Surrogate-model predictions for materials that may not exist (not simulated directly):

Within ML-DFT (r2SCAN), a pair of Ni_Ga and Ga_Ni antisite defects in Ni2Ga in Pnma (charge: 0) is found to have a ΔE for site exchange of a nearby atom pair of 1.16 eV. Ti and Ge on each other's sites in Ti3Fe2Co6Si4Ge2 in P4/mmm (charge: 0) was studied in ML-DFT (r2SCAN), where its ΔE for site exchange of a nearby atom pair equals 1.56 eV. Within ML-DFT (r2SCAN), a pair of La_Y and Y_La antisite defects in Y2LaO2 in I4/mmm (charge: 0) is found to have a ΔE for site exchange of a nearby atom pair of 0.22 eV. A pair of La_Rh and Rh_La antisite defects in Zn8RhLa2 in C2/m (charge: 0) was studied in ML-DFT (r2SCAN), where its ΔE for site exchange of a nearby atom pair equals 2.42 eV.